Neural-network predictions for known or invented materials

Calculations on the (001) facet of NpPa7Tl8In8Br48 (Cm) with ML-r²SCAN+rVV10 yield an IP of 5.20 eV. With ML-r²SCAN, we obtain for the (011) facet of Nd3BrO7 (C222_1) (remark: 4f levels left out) an IP of 5.78 eV.